Estimated by a model fitted to DFT

Compound & Theory & Remark & W$_{sep}$ [J m⁻²] \\
\hline
Pt(001) on a B-terminated HfB$_{2}$(0001) substrate & surrogate r2SCAN+rVV10 & this method has passed no lab check, and failed one on pairs that react & 5 \\
Cmcm YGe3(001) on Cmcm ZrTe5(010) & surrogate r2SCAN+rVV10 & - & 0.6 \\
cubic RhSi(110)/rhombohedral NaYS$_{2}$(10$\bar{1}$4) interface & surrogate r2SCAN+rVV10 & this method failed a lab check: work of separation & 0.7 \\
cubic NbN(100)/orthorhombic BiTi$_{8}$O$_{7}$(010) interface & surrogate r2SCAN+rVV10 & - & 2.1 \\
R-3m NaInSe2(10-14) on Pm-3m BaSnO3(100) & surrogate r2SCAN+rVV10 & - & 1.3 \\
cubic Fe$_{3}$Al(111)/cubic YN(100) interface & surrogate r2SCAN+rVV10 & this method failed a lab check: work of separation & 2.8 \\
hexagonal Zr(10$\bar{1}$1)/tetragonal In(101) interface & surrogate r2SCAN+rVV10 & - & 2.8 \\
cubic Ta(110)/tetragonal SrNb$_{4}$O$_{6}$(001) interface & surrogate r2SCAN+rVV10 & - & 2.2 \\
Os(0001) on a TiB(101) substrate & surrogate r2SCAN+rVV10 & this method has passed no lab check, and failed one on pairs that react & 4.5 \\
cubic Au(110)/rhombohedral NiBr$_{2}$(0001) interface & surrogate r2SCAN+rVV10 & this method failed a lab check: work of separation & 0.5 \\
Fm-3m Fe3Al(100) on Fm-3m ThGe(100) & surrogate r2SCAN+rVV10 & - & 2.8 \\
cubic HfMo$_{2}$(111)/trigonal SrMg$_{2}$Sb$_{2}$(0001) interface & surrogate r2SCAN+rVV10 & this method failed a lab check: work of separation & 2.5 \\
orthorhombic Sb$_{2}$Se$_{3}$(100)/cubic NaBr(110) interface & surrogate r2SCAN+rVV10 & - & 0.2 \\
P-6m2 WC(11-20) on Fm-3m ScSb(100) & surrogate r2SCAN+rVV10 & - & 2.2 \\
cubic Rb$_{2}$Se(110)/cubic CdS(100) interface & surrogate r2SCAN+rVV10 & - & 0.7 \\
cubic Nb(110)/hexagonal LaSeF(10$\bar{1}$0) interface & surrogate r2SCAN+rVV10 & this method failed a lab check: work of separation & 0.8 \\
hexagonal Sm(0001)/cubic InTe(111) interface & surrogate r2SCAN+rVV10 & - & 2.1 \\
Pa-3 MgTe2(110) on R-3m B(11-20) & surrogate r2SCAN+rVV10 & - & 1.8 \\
tetragonal Zr$_{2}$Si(001)/hexagonal Hf(0001) interface & surrogate r2SCAN+rVV10 & - & 3.6 \\
cubic ScAs(100)/tetragonal Ba$_{3}$TiS$_{5}$(001) interface & surrogate r2SCAN+rVV10 & this method failed a lab check: work of separation & 0.7 \\
cubic LiTl(110)/cubic NdCd(110) interface & surrogate r2SCAN+rVV10 & - & 1.5 \\
tetragonal Sn(110)/tetragonal TiAl$_{3}$(101) interface & surrogate r2SCAN+rVV10 & - & 2.3 \\
I41md NbP(101) on P4/mmm PdHg(101) & surrogate r2SCAN+rVV10 & - & 2.3 \\
cubic LuMg(111)/trigonal Ti$_{6}$O(0001) interface & surrogate r2SCAN+rVV10 & - & 3 \\
R-3m BaTiF6(11-20) on Fm-3m SrS(100) & surrogate r2SCAN+rVV10 & - & 0.4 \\
orthorhombic YGe$_{3}$(001)/hexagonal BaAg$_{5}$(10$\bar{1}$0) interface & surrogate r2SCAN+rVV10 & - & 1.6 \\
hexagonal Sc$_{5}$Ge$_{3}$(10$\bar{1}$0)/trigonal Ti$_{2}$O(0001) interface & surrogate r2SCAN+rVV10 & - & 3.6 \\
cubic Pd$_{13}$Te$_{3}$(111)/hexagonal V$_{2}$AlC(0001) interface & surrogate r2SCAN+rVV10 & - & 4.3 \\
Au(001) on a ZrSiO$_{4}$(100) substrate & surrogate r2SCAN+rVV10 & this method failed a lab check: a work of adhesion's change between two substrates & 0.7 \\
I4/mmm In(001) on Pm-3m Pd3Sn(111) & surrogate r2SCAN+rVV10 & - & 2.3 \\
cubic Fe$_{4}$N(100)/cubic RuSe$_{2}$(100) interface & surrogate r2SCAN+rVV10 & this method failed a lab check: work of separation & 2.9 \\
cubic Pt(111)/rhombohedral PrAlO$_{3}$(0001) interface & surrogate r2SCAN+rVV10 & this method failed a lab check: work of separation & 1.2 \\